Estimated by a model fitted to DFT

{"compound": "monoclinic HfO2", "system": "Te-on-O substitution immediately neighbouring a single As atom replacing Hf", "method": "estimated HSE06", "remark": "shallow levels aren't counted", "transition level above valence band (-1/-3) [eV]": 4.79}